At the ML-r²SCAN level, Ca<sub>2</sub>CdLa<sub>6</sub> (Cmmm) shows a cohesive energy per atom with spin-orbit coupling (SOC) of 3.18 eV/atom.
According to ML-r²SCAN, GaBi2S6 (P42/mnm) has a cohesive energy per atom with spin-orbit coupling (SOC) of 2.88 eV/atom.
At the ML-r²SCAN level, Ca2Pt2Ga3In (Cm) shows a cohesive energy per atom with spin-orbit coupling (SOC) of 3.92 eV/atom.
At the ML-r2SCAN+rVV10 level, AcFe<sub>3</sub>K<sub>2</sub>Se<sub>10</sub>Y (C2/c) shows a cohesive energy per atom with spin-orbit coupling (SOC) of 4.06 eV/atom.
According to ML-r²SCAN, Zr2PdGa2 (Immm) has a cohesive energy per atom with spin-orbit coupling (SOC) of 4.91 eV/atom.
At the ML-r2SCAN+rVV10 level, InTi3Se6 (R-3) shows a cohesive energy per atom with spin-orbit coupling (SOC) of 4.44 eV/atom.
At the ML-r²SCAN level, Al<sub>3</sub>In<sub>3</sub>O<sub>12</sub>Ta (Pmm2) shows a cohesive energy per atom with spin-orbit coupling (SOC) of 5.63 eV/atom.
At the ML-r²SCAN level, AsGe<sub>2</sub>Ti<sub>6</sub> (P-62m) shows a cohesive energy per atom with spin-orbit coupling (SOC) of 5.03 eV/atom.
At the ML-r2SCAN+rVV10 level, LaAgRu2 (Pnma) shows a cohesive energy per atom with spin-orbit coupling (SOC) of 5.12 eV/atom.
At the ML-r2SCAN+rVV10 level, FeLa<sub>4</sub>Te<sub>3</sub> (R-3m) shows a cohesive energy per atom with spin-orbit coupling (SOC) of 4.81 eV/atom.
At the ML-r²SCAN level, As<sub>2</sub>Mn<sub>6</sub>N<sub>5</sub>Ta<sub>3</sub>Ti<sub>7</sub> (P6<sub>3</sub>mc) shows a cohesive energy per atom with spin-orbit coupling (SOC) of 5.56 eV/atom.
At the ML-r²SCAN level, AgMgPtSr (R3m) shows a cohesive energy per atom with spin-orbit coupling (SOC) of 3.41 eV/atom.
According to ML-r2SCAN+rVV10, In<sub>2</sub>Po<sub>4</sub>Zn (I-4) has a cohesive energy per atom with spin-orbit coupling (SOC) of 2.10 eV/atom.
At the ML-r²SCAN level, IrTi<sub>4</sub>Zn<sub>3</sub> (P4/mmm) shows a cohesive energy per atom with spin-orbit coupling (SOC) of 4.08 eV/atom.
According to ML-r²SCAN, Pd4Ag4Au5 (I4/m) has a cohesive energy per atom with spin-orbit coupling (SOC) of 3.65 eV/atom.
According to ML-r²SCAN, Cu<sub>7</sub>NiPd<sub>4</sub> (P-3m1) has a cohesive energy per atom with spin-orbit coupling (SOC) of 4.10 eV/atom.
At the ML-r²SCAN level, AsAuCaPt<sub>3</sub> (P6/mmm) shows a cohesive energy per atom with spin-orbit coupling (SOC) of 4.61 eV/atom.
At the ML-r²SCAN level, Al<sub>4</sub>Ir<sub>5</sub>W (P6<sub>3</sub>/m) shows a cohesive energy per atom with spin-orbit coupling (SOC) of 6.14 eV/atom.
According to ML-r2SCAN+rVV10, YAu2PAs (P21/m) has a cohesive energy per atom with spin-orbit coupling (SOC) of 4.40 eV/atom.
At the ML-r2SCAN+rVV10 level, AlBiMgSn (P3m1) shows a cohesive energy per atom with spin-orbit coupling (SOC) of 2.71 eV/atom.
At the ML-r2SCAN+rVV10 level, AsGeS<sub>2</sub>Y<sub>4</sub> (P2) shows a cohesive energy per atom with spin-orbit coupling (SOC) of 5.68 eV/atom.
At the ML-r²SCAN level, CuSr (P4/nmm) shows a cohesive energy per atom with spin-orbit coupling (SOC) of 2.89 eV/atom.
At the ML-r²SCAN level, Pr5CuBi3 (#193) shows a cohesive energy per atom with spin-orbit coupling (SOC) of 4.09 eV/atom.
According to ML-r²SCAN, Ag<sub>3</sub>Au<sub>6</sub>GaIn<sub>2</sub> (P3m1) has a cohesive energy per atom with spin-orbit coupling (SOC) of 3.23 eV/atom.